{"formula": "Cu10CaSr", "sg": "Pmmm", "xc": "ML-DFT (r2SCAN)", "Drude plasma frequency [eV]": 5.6}